1. bilayer ONi2Se3: ML-r²SCAN+rVV10 (remark: this method failed a lab check) energy per unit area required to separate the layers 0.435 J/m^2
2. BL TiNbSe4: ML-r²SCAN+rVV10 (remark: this method failed a lab check) energy per unit area required to separate the layers 0.356 J/m^2
3. BL TaFeSe5: ML-r²SCAN+rVV10 (remark: this method failed a lab check) energy per unit area required to separate the layers 0.352 J/m^2
4. BL Nb2Se3: ML-r²SCAN+rVV10 (remark: this method failed a lab check) energy per unit area required to separate the layers 0.373 J/m^2
5. bilayer Nb2LiTe4: ML-r²SCAN+rVV10 (remark: this method failed a lab check) energy per unit area required to separate the layers 0.392 J/m^2
6. BL CrPS4: ML-r²SCAN+rVV10 (remark: this method failed a lab check) energy per unit area required to separate the layers 0.254 J/m^2
7. BL CuHf2Cl: ML-r²SCAN+rVV10 (remark: this method failed a lab check) energy per unit area required to separate the layers 0.381 J/m^2
8. BL InSe2Cl: ML-r²SCAN+rVV10 (remark: this method failed a lab check) energy per unit area required to separate the layers 0.273 J/m^2
9. BL ZnC4H2O4(H2O)2: ML-r²SCAN+rVV10 (remark: this method failed a lab check) energy per unit area required to separate the layers 0.621 J/m^2
10. BL ZnPSe3: ML-r²SCAN+rVV10 (remark: this method failed a lab check) energy per unit area required to separate the layers 0.260 J/m^2
11. BL MoCo2Se4: ML-r²SCAN+rVV10 (remark: this method failed a lab check) energy per unit area required to separate the layers 0.353 J/m^2
12. BL ScSe3: ML-r²SCAN+rVV10 (remark: this method failed a lab check) energy per unit area required to separate the layers 0.380 J/m^2
13. BL CrI3: ML-r²SCAN+rVV10 (remark: this method failed a lab check) energy per unit area required to separate the layers 0.212 J/m^2
14. BL HgCdAsBr: ML-r²SCAN+rVV10 (remark: this method failed a lab check) energy per unit area required to separate the layers 0.356 J/m^2
15. BL NbCoTe4: ML-r²SCAN+rVV10 (remark: this method failed a lab check) energy per unit area required to separate the layers 0.365 J/m^2
16. BL PdSeO3: ML-r²SCAN+rVV10 (remark: this method failed a lab check) energy per unit area required to separate the layers 0.408 J/m^2
17. BL Sr2CoO2Br2: ML-r²SCAN+rVV10 (remark: this method failed a lab check) energy per unit area required to separate the layers 0.334 J/m^2
18. BL ZrTe: ML-r²SCAN+rVV10 (remark: this method failed a lab check) energy per unit area required to separate the layers 0.493 J/m^2
19. BL InGeTe3: ML-r²SCAN+rVV10 (remark: this method failed a lab check) energy per unit area required to separate the layers 0.264 J/m^2
20. BL HoBr3: ML-r²SCAN+rVV10 (remark: this method failed a lab check) energy per unit area required to separate the layers 0.180 J/m^2
21. bilayer TaMnTe3: ML-r²SCAN+rVV10 (remark: this method failed a lab check) energy per unit area required to separate the layers 0.327 J/m^2
22. BL SrPCl3: ML-r²SCAN+rVV10 (remark: this method failed a lab check) energy per unit area required to separate the layers 0.200 J/m^2
23. BL CuC2Te2O6F6: ML-r²SCAN+rVV10 (remark: this method failed a lab check) energy per unit area required to separate the layers 0.282 J/m^2
24. bilayer Nb2O5: ML-r²SCAN+rVV10 (remark: this method failed a lab check) energy per unit area required to separate the layers 0.435 J/m^2